Machine-learning estimates, not calculations

With ML-estimated HSE06, we obtain for the Cu_i-Fe_i complex in 4H-SiC (remark: shallow levels aren't counted) a +1/0 level relative to the VBM of 2.39 eV.
With ML-HSE06, we obtain for the 1NN complex of substitutional Ga on the P site with a single Ga atom replacing P in zinc-blende InP (space group F-43m) (remark: shallow levels aren't counted) a +2/0 charge-state transition energy above the VBM of 0.62 eV.